| Crystal | Symmetry | Case | Functional | Remark | Result |
|---|---|---|---|---|---|
| amorphous Sr55B45 oxynitride with 30% N | - | - | ML-DFT-r2SCAN | a learned potential made the glass | ΔEf -2.44 eV per atom |
| YZn12/O-terminated diamond(001) | - | - | ML-DFT-r2SCAN | - | specific interfacial energy -2.92 J m⁻² |
| P6/mmm NbAu2(10-11) on P42/mnm ZnF2(101), fit 4 | - | - | ML-r²SCAN+rVV10 with HSE06 band edges | this method failed a lab check | n-type Schottky barrier height 1.65 eV |
| K2MoS4 (potassium tetrathiomolybdate(VI)) | Pnma, no. 62 | neutral S vacancy, S-rich | ML-DFT-r2SCAN | - | formation energy E_f 2.48 eV |
| Sc2GeO5 (10-1) | C2/c, no. 15 | - | ML-DFT-r2SCAN | - | ionization potential (IP) 7.58 eV |
| ordered Ga0.25Al1.75O3 | R-3, no. 148 | Zn substitutional on Ga, in the growth that favours it most | ML-r²SCAN with HSE06 band edges | further charges may be stable | midgap formation energy -0.05 eV |
| SnBi2Rh3S5 | Pnma, no. 62 | - | ML-DFT-r2SCAN | - | predicted band gap Eg 0.00 eV |
| YAu3Ga | P21/m, no. 11 | - | ML-DFT-r2SCAN | - | shear elastic modulus 23.7 GPa |
| amorphous C70Si13N17 at 2.129 g/cm³ | - | - | ML-r²SCAN+rVV10 | a learned potential made the glass | energy of formation 0.22 eV per atom |
| ML SnSe2 contacted by Sn(101) | - | - | ML-r²SCAN+rVV10 with HSE06 band edges | this method failed a lab check | n-type Schottky barrier height 0.05 eV |
| Pt2O2SeS2 | R-3m, no. 166 | - | ML-DFT-HSE06 | - | predicted band gap Eg 1.13 eV |
| Co2(OH)3Cl (dicobalt chloride trihydroxide) | R32, no. 155 | - | ML-r²SCAN+U | - | predicted band gap Eg 3.33 eV |
| Bi6MoO12 (3-1-21) | R-3, no. 148 | from the bulk band edges | ML-DFT-r2SCAN | - | ionization potential (IP) 5.37 eV |
| LiAsH4P4O14 | P-1, no. 2 | - | ML-r²SCAN+U+rVV10 | - | E_f -1.97 eV per atom |
| K3NaMg4As4O16 | R-3, no. 148 | interstitial Cu atom | an ML model of the study of a defect (r²SCAN, against HSE06's band edges) | further charges may be stable | formation energy of the defect with the Fermi level at mid-gap, under growth conditions that favour it 1.93 eV |
| glassy SiTaAlOx (Si:Ta:Al = 61:35:4) | - | - | ML-DFT-HSE06 | a learned potential made the glass | predicted energy gap including band tails 5.12 eV |
| BaSc4Ti2Al2O14 | C2, no. 5 | - | ML-TASK | - | predicted band gap Eg 3.96 eV |
| In0.3125Ga0.6875As0.1875Sb0.8125–In0.1875Al0.8125As0.125Sb0.875 heterointerface, pseudomorphic on GaSb(110) | - | - | ML-HSE06 with spin–orbit coupling | this method failed a lab check | barrier height for holes going from In0.3125Ga0.6875As0.1875Sb0.8125 to In0.1875Al0.8125As0.125Sb0.875 0.33 eV |
| orthorhombic scandium(III) molybdate | - | Ca substitutional on Sc, in the growth that favours it most | ML-r²SCAN with HSE06 band edges | further charges may be stable | midgap formation energy 1.17 eV |
| K2TiO3 (potassium metatitanate) | Cmcm, no. 63 | Nb substitutional on Ti | ML-DFT-HSE06 | further charges may be stable | (+1/0) CTL above the VBM 4.00 eV |
| orthorhombic BaTiO3(100)/Ba2In2O5(100) heterojunction | - | - | ML-r²SCAN+rVV10 with HSE06 band edges | - | barrier height for holes going from BaTiO3 to Ba2In2O5 -1.80 eV |
| HfTa3Ni2 | Fmm2, no. 42 | - | ML-r²SCAN, from the Fermi surface | - | average plasma frequency 3.42 eV |
| Zn0.4375Mg0.5625S0.6875Te0.3125–Mg0.8125Cd0.1875S heterointerface, pseudomorphic on Ge(110) | - | - | ML-HSE06 with spin–orbit coupling | this method failed a lab check | barrier height for electrons going from Zn0.4375Mg0.5625S0.6875Te0.3125 to Cd0.1875Mg0.8125S -0.11 eV |
| ZrZnTe (102) | P4/nmm, no. 129 | - | ML-DFT-r2SCAN | - | work function φ 3.96 eV |
| Pr2MgGeSeO5 (01-11) | P-3m1, no. 164 | - | ML-DFT-r2SCAN | 4f levels left out | ionization potential (IP) 4.63 eV |
| HfO2 (hafnium dioxide) | P21/c, no. 14 | interstitial H atom | an ML model of the study of a defect (r²SCAN, against HSE06's band edges) | further charges may be stable | formation energy of the defect with the Fermi level at mid-gap, under growth conditions that favour it 1.08 eV |
| Sr4MgSi2N6 (010) | Fddd, no. 70 | - | ML-DFT-r2SCAN | - | ionization potential (IP) 2.18 eV |
| La2TeSeS | C2/m | - | ML-r²SCAN+rVV10 | - | effective mass (holes) 0.97 m₀ |
| P3121 GeO2(10-10) on Pmc21 ScAlN2(100) [wurtzite (11-20)] | - | - | ML-r²SCAN+rVV10 with HSE06 band edges | - | barrier height for holes going from GeO2 to ScAlN2 -2.27 eV |
| Y2Ge2O7 (yttrium digermanate) | Fd-3m, no. 227 | - | ML-DFT-r2SCAN | - | static dielectric constant ε0 16.2 |
| CaZnCoPF2 | Cmmm, no. 65 | - | ML-r²SCAN+rVV10 | - | plasma energy ħω_p 2.26 eV |
| glassy Si-Mg-O-N (cation ratio Si:Mg = 81:19, N/(N+O) = 0.38) | - | - | an ML model of a learned potential | - | density (d) 2.68 g cm⁻³ |